Estimates for ideal, clean interfaces

Within estimated r2SCAN+rVV10, SrTl(100) on RbSmS₂(11-20) (remark: this method failed a lab check: work of separation) is found to have a work of separation W_sep of 1.01 J/m^2.
hexagonal Co(10-10) on Ti₃Al(10-10) was studied in estimated r2SCAN+rVV10, where its work of separation W_sep equals 4.68 J/m^2.
Within estimated r2SCAN+rVV10, PbCl₂(100) on cubic HfO₂(111) is found to have a work of separation W_sep of 0.38 J/m^2.
Within estimated r2SCAN+rVV10, Pm-3m MgAg(100) on Cmcm HfSi2(001) is found to have a work of separation W_sep of 1.88 J/m^2.
Within estimated r2SCAN+rVV10, Rh₂P(100) on MgPd(100) is found to have a work of separation W_sep of 3.31 J/m^2.
HfW₂(110) on SrTiO₃(110) was studied in estimated r2SCAN+rVV10 (remark: this method failed a lab check: work of separation), where its work of separation W_sep equals 2.66 J/m^2.
Within estimated r2SCAN+rVV10, hexagonal MoS₂(0001) on Ge₂ON₂(110) is found to have a work of separation W_sep of 0.36 J/m^2.
Within estimated r2SCAN+rVV10, Ta₅N₆(0001) on PbCl₂(001) (remark: this method failed a lab check: work of separation) is found to have a work of separation W_sep of 1.64 J/m^2.
Within estimated r2SCAN+rVV10, Na₂O(110) on cubic GaN(110) is found to have a work of separation W_sep of 1.51 J/m^2.
Within estimated r2SCAN+rVV10, P63/mmc Dy(10-10) on P63/mmc BN(0001) (remark: this method failed a lab check: work of separation) is found to have a work of separation W_sep of 0.73 J/m^2.
Pmmn Ag3Sn(100) on Fd-3m HfW2(111) was studied in estimated r2SCAN+rVV10, where its work of separation W_sep equals 3.7 J/m^2.
Within estimated r2SCAN+rVV10, P63/mmc Zr2InN(0001) on I-4 Ni3P(101) is found to have a work of separation W_sep of 4.66 J/m^2.
NbB₂(10-11) on Al(100) was studied in estimated r2SCAN+rVV10, where its work of separation W_sep equals 2.39 J/m^2.
the interface between Al(111) and Hf-terminated SrHfO₃(101) was studied in estimated r2SCAN+rVV10 (remark: this method failed a lab check: a work of adhesion's change between two substrates), where its work of separation W_sep equals 1.31 J/m^2.
Within estimated r2SCAN+rVV10, P63/mcm Y5Si3(10-10) on Pm-3m NbO(100) is found to have a work of separation W_sep of 2.97 J/m^2.
Within estimated r2SCAN+rVV10, Fddd TiSi2(001) on Fddd RuGa2(001) (remark: this method failed a lab check: work of separation) is found to have a work of separation W_sep of 4.02 J/m^2.
TaIr₃(100) on Ni₃S₂(01-12) was studied in estimated r2SCAN+rVV10, where its work of separation W_sep equals 4.12 J/m^2.
Within estimated r2SCAN+rVV10, AlB₂(10-11) on SrPd₅(10-10) is found to have a work of separation W_sep of 3.61 J/m^2.
Hf₂Te(001) on Ti₂N(110) was studied in estimated r2SCAN+rVV10, where its work of separation W_sep equals 2.29 J/m^2.
BaAg₅(10-10) on TaN(11-20) (P-62m) was studied in estimated r2SCAN+rVV10, where its work of separation W_sep equals 1.82 J/m^2.
Within estimated r2SCAN+rVV10, Im-3m Na(110) on I4/mcm Ta5Ge3(110) is found to have a work of separation W_sep of 1.45 J/m^2.
Within estimated r2SCAN+rVV10, TiRu(111) on CaZnF₄(112) (remark: this method failed a lab check: work of separation) is found to have a work of separation W_sep of 1.75 J/m^2.
Within estimated r2SCAN+rVV10, Cr₂AlC(0001) on hexagonal Co(10-11) is found to have a work of separation W_sep of 5.59 J/m^2.
Within estimated r2SCAN+rVV10, Ti₂AlN(0001) on LaBi(100) is found to have a work of separation W_sep of 2.29 J/m^2.